These calculated values have been blurred a little, so none is exact.

For a system consisting of the Al0.25Ga0.75N/GaN(0001) interface, the approximate hybrid DFT (HSE06) conduction band offset (Al0.25Ga0.75N less GaN) is 0.09 eV.
Within approximate DFT (r2SCAN), the transition level above valence band (0/-2) for a Be–Mg defect pair (BeIn–MgIn) in InP comes to 0.15 eV.
For reference, the approximate DFT (r2SCAN) free energy of segregation to grain boundaries for Rh with Ti in solid solution (400 K) is about -0.30 eV.
For a system consisting of Ge substituting for Al or In at the In0.5Al0.5As/InP(001) interface (impurity sheet density 1.43×10¹⁴ cm⁻²), the approximate DFT (r2SCAN) energy relative to the main interface site (in place of In, in the seventh atomic layer of InP) is 0.10 eV.
For Zn in place of Ge or Si at the interface of Ge on Si(001) (1.69×10¹⁴ per cm²), the energy relative to the main interface site (in place of Si, in the interior of Si) expected from approximate DFT (r2SCAN) is 0.84 eV.
When vacancy-mediated Au diffusion on the Rh sublattice in Rh is treated with approximate DFT (r2SCAN), the activation energy of diffusion is about 3.39 eV.
Here the segregation energy (from the interior of Si0.5Ge0.5) for interfacial F_i in Si0.5Ge0.5/Si(111) (impurity sheet density 0.65×10¹⁴ cm⁻²) (remark: the alloy is an ordered stand-in) is given by approximate DFT (r2SCAN) as 0.05 eV.
Approximate DFT (r2SCAN) puts the segregation energy (from the interior of GaAs) for In in place of Al or Ga at the interface of Al0.5Ga0.5As on GaAs(001) (1.56×10¹⁴ per cm²) at -0.03 eV.
The table lists the approximate hybrid DFT (HSE06) binding energy (positive if they attract) (C_Ga(+1) + N_i(0) → C_Ga–N_i(+1)) for C on Ga's site next to interstitial N in wurtzite GaN (P63mc) as about 2.7 eV.
The table lists the approximate r²SCAN+rVV10 with HSE06 band edges hole barrier for single-layer BiOCl in contact with HfTe2 (remark: this method failed a lab check: a barrier's change between two contacts, against spectra) as about 3.01 eV.
The approximate DFT (r2SCAN) data give the top of the highest hop in which the guest moves for vacancy-mediated F diffusion on the O sublattice in trigonal La2O3 (P-3m1, hexagonal, +1 charge state) (remark: At the highest saddle the closed shell isn't the lowest electronic state; In r2SCAN a state with 2 unpaired electrons is lower at the lowest form or the saddle, and no path was calculated in it) as 1.4 eV.
The segregation energy (from the interior of Si) obtained with approximate DFT (r2SCAN) for the Cu interstitial at the interface between the Si layer and the underlying Si0.75Ge0.25(001) (impurity sheet density 1.66×10¹⁴ cm⁻²) (remark: the alloy is an ordered stand-in) is 0.0 eV.
In this work, the hole barrier from the lower sheet into the upper for a WS2/PbI2 heterobilayer (remark: this method failed a lab check: barrier for holes) at the approximate r²SCAN+rVV10 with HSE06 band edges level is about -0.6 eV.
The hole barrier from the first layer into the second obtained with approximate HSE06 + spin-orbit coupling for Zn0.375Cd0.625Se/CdS0.5625Se0.4375 on InP(001) is about 0.25 eV.
For reference, the approximate DFT (r2SCAN) transition level above valence band (+1/0) for a Mg–Si defect pair (MgSc–SiSc) in cubic Sc2O3 is 0.5 eV.
If you need the hole barrier from the first layer into the second for GaAs/In0.4375Al0.5625As0.375P0.625, (001) orientation, at the in-plane lattice constant of GaAs, approximate HSE06 + spin-orbit coupling gives about 0.65 eV.
The approximate r²SCAN+rVV10 with HSE06 band edges value of the electron barrier from the lower sheet into the upper for a BN/CaFI heterobilayer is 0.64 eV.
If you need the segregation energy (from the interior of Si) for Mg in place of Si at the interface of GaP on Si(001) (1.69×10¹⁴ per cm²), approximate hybrid DFT (HSE06) gives about -1.59 eV.
